Learned estimates of DFT results for known or invented materials (not first-principles results):

Crystal	Symmetry	System	Functional	Remark	Result
Hf2Pd on ZnS(110)	-	-	ML-r2SCAN with HSE06 band edges	this method failed a lab check	barrier height ΦBn 1.00 eV
NbN contact on CdSe(0001)	-	-	ML-r2SCAN with HSE06 band edges	this method failed a lab check	barrier height ΦBn -0.15 eV
Ti3Fe3Ag2Au4	I-42m	(211) surface	ML-r2SCAN meta-GGA	-	work function Φ 4.27 eV
Al₆In₃SbAs₂P₆	P2₁	-	ML-r2SCAN meta-GGA	-	r2SCAN electronic dielectric constant 8.7
melt-quenched amorphous SnO₂–ZnO–Bi₂O₃–Y₂O₃ (42.9 mol% SnO₂, 34.4 mol% ZnO, 12.3 mol% Bi₂O₃, 10.4 mol% Y₂O₃)	-	-	ML-r2SCAN+rVV10	a learned potential made the glass	elastic modulus 93 GPa
melt-quenched amorphous Sr₀.₆₅Si₀.₃₅O₀.₉₇N₀.₂₆	-	-	an ML model of a learned potential	-	mass per unit volume 4.00 g cm⁻³
Ga₂SiO₃	P1	-	ML-r2SCAN meta-GGA	-	predicted band gap 0.00 eV
LiCeSbO	P4/nmm	-	ML-r2SCAN meta-GGA	-	predicted band gap 0.00 eV
amorphous Zr56Sb44 oxide	-	-	ML-r2SCAN+rVV10	a learned potential made the glass	density (d) 5.52 g cm⁻³
MgZn₂Ni₁₂Rh₃Au₅	C2	-	ML-r2SCAN meta-GGA	-	ωp 3.75 eV
NbPtSi contact on AlGaN₂(0001̄)	-	-	ML-r2SCAN with HSE06 band edges	this method failed a lab check	barrier height ΦBn 1.79 eV
Au₂P₃	C2/m	-	ML-r2SCAN meta-GGA	-	K0 91 GPa
(310)-oriented AsCo₂Ga₈ surface	Cmmm	-	ML-r2SCAN meta-GGA	-	work function Φ 4.36 eV
Rb3AgO2	Pnnm	-	ML-r2SCAN+rVV10	-	valence-band hole effective mass 9.5 m0
CoCu₅AgBe₃	P4mm	-	ML-r2SCAN meta-GGA	-	ωp 5.63 eV
Y₂PbTe	I4₁/amd	neutral Te vacancy, Te-rich limit	ML-r2SCAN+rVV10	-	E_f 4.64 eV
CuZn(110)–MgAl₂O₄(001) interface	-	-	ML-r2SCAN+rVV10	this method failed a lab check	work of separation W_sep 0.58 J/m²
melt-quenched amorphous Te₇₄Si₁₇Se₉	-	-	ML-HSE06 hybrid DFT	a learned potential made the glass	predicted bandgap energy with band tails omitted 1.49 eV
Rb₃Ce₂SnPb₃S₇	P1	neutral Sn vacancy, Sn-rich limit	ML-r2SCAN+rVV10	-	E_f 0.60 eV
Cr(110)–Sr-terminated SrZrO₃(010) interface	-	-	ML-r2SCAN+rVV10 with HSE06 band edges	-	barrier height ΦBn 1.29 eV
melt-quenched amorphous Ni₅₀N₃₈Si₁₂	-	-	ML-r2SCAN meta-GGA	a learned potential made the glass	E_form -0.01 eV atom⁻¹
BeGeP₂	I4̄2d	Cu dopant on a Be site	ML-HSE06 hybrid DFT	further charges may be stable	(+/0) defect level above the top of the valence band 0.01 eV
ordered BaTe₀.₇₅Se₀.₂₅	I4̄2m	-	ML-r2SCAN meta-GGA	-	formation energy from the elements -2.08 eV atom⁻¹
GaN–a-Zn₀.₇Ta₀.₃O₁.₄₅ interface	-	-	ML-r2SCAN with hybrid band edges	a learned potential made the glass; this method failed a lab check	conduction band offset (Zn₀.₇Ta₀.₃O₁.₄₅ minus GaN) 0.80 eV